Output of a DFT surrogate for known or invented materials (not first-principles results).

[ML-r²SCAN+rVV10] (101̄0) Sr₃TeS₂ surface (P3̄m1), from the bulk band edges: ionization energy = 3.87 eV